Calculated results with some random noise added

Task: estimate the approximate HSE06 result for a nearest-neighbor pair of interstitial Mn and B at a Si site in Si-I.
Answer: binding energy with pair and constituents neutral 1.7 eV

Q: What does approximate HSE06 give for the Y-on-Al substitution adjacent to C occupying one N site in wurtzite AlN?
A: The E(0/-1) − E_VBM is 2.32 eV.

Task: estimate the approximate HSE06 result for an empty P lattice site paired with a single H interstitial at nearest-neighbour distance in 3C-GaP (remark: v_P–H_i can rearrange into a lower defect; v_P can rearrange into a lower defect).
Answer: binding energy evaluated at mid-gap 2.18 eV

Task: estimate the approximate HSE06 result for interstitial Li beside Ba replacing a Hf atom in monoclinic HfO2 (remark: at or just beyond a band edge in HSE06).
Answer: energy of the -1/-3 transition above the valence band top 6 eV